At the ML-r2SCAN+rVV10 level, a (010)-oriented surface of orthorhombic Cl1 Ho1 O3 Se1 (space group Pnma, no. 62) (remark: 4f levels left out) shows an ionisation energy of 7.57 eV.